orthorhombic Al2 As2 Mg1 Te1 (space group Cmc2_1, no. 36) was studied in ML-r²SCAN, where its electron band mass equals 0.36 mₑ. Na2NbS3 (space group P-1) was studied in ML-r²SCAN, where its electron band mass equals 1.74 mₑ. MgZn2-type CaCd2 was studied in ML-r²SCAN, where its electrical resistivity at 300 K equals 19.5 μΩ·cm. Within ML-r²SCAN, BaSrGa4F16 (space group P1) is found to have a valence-band hole effective mass of 20.9 mₑ. non-crystalline zirconium lanthanum aluminum oxide (Zr0.47La0.27Al0.26O1.735) was studied in ML-r2SCAN+rVV10 (remark: a learned potential made the glass), where its formation energy per atom equals -3.60 eV per atom. Within ML-r2SCAN+rVV10, triclinic Ag1 Cd1 Ga1 S3 (space group P-1, no. 2) is found to have a static dielectric constant ε0 of 9.1. Within ML-r2SCAN+rVV10, the (110) surface of tetragonal I1 Te4 Y4 (space group I4/m, no. 87) is found to have a work function φ of 3.17 eV. orthorhombic La2 S4 Zn1 (space group Pnma, no. 62) was studied in ML-r²SCAN (remark: without LO-TO splitting), where its maximum zone-center phonon frequency (no LO-TO splitting) equals 348 cm-1. The (100) surface of tetragonal Al1 Pt2 Zn1 (space group P4/mmm, no. 123) was studied in ML-r²SCAN, where its work function φ equals 4.48 eV. Within ML-r²SCAN, non-crystalline silicon aluminum lanthanum oxide (Si0.69Al0.26La0.05O1.845) (remark: a learned potential made the glass) is found to have a predicted bandgap with tail states of 4.45 eV. Within ML-r²SCAN, tetragonal Ga1 La2 Rh4 Si1 (space group P4/mmm, no. 123) is found to have a predicted band gap of 0.00 eV. Within ML-r2SCAN+U, tetragonal Sr3TeO6 (strontium orthotellurate) (space group P4_3, no. 78) is found to have an elastic shear modulus of 44.5 GPa. orthorhombic As1 Ga2 Ni3 (space group Pmn2_1, no. 31) was studied in ML-r²SCAN (remark: without LO-TO splitting), where its maximum zone-center phonon frequency (no LO-TO splitting) equals 300 cm-1. Within ML-r²SCAN, monoclinic Cs2 Ga1 O7 Tl1 W1 (space group Pc, no. 7) is found to have an E_form of -1.89 eV per atom. Within ML-r2SCANh, monoclinic O6 Sc3 Y1 (space group Cm, no. 8) is found to have an electronic contribution to the dielectric constant of 4.17. The (11-20) surface of rhombohedral Ca2 Se3 Te1 Zn2 (space group R-3, no. 148) (from the bulk band edges) was studied in ML-r2SCAN+rVV10, where its E_vac − E_VBM equals 4.98 eV.